Surrogate-model predictions

crystal, system, functional, remark, result
alpha-Al2O3, C substituting for O as a nearest neighbour of one Fe atom in an interstitial position, ML-HSE06, shallow levels aren't counted, position of the +2/+1 level above the VBM 2.96 eV
monoclinic ZrO2, Ba_Zr-Mg_Zr complex, surrogate HSE06, shallow levels aren't counted, energy of the 0/-2 transition above the valence band top 1.4 eV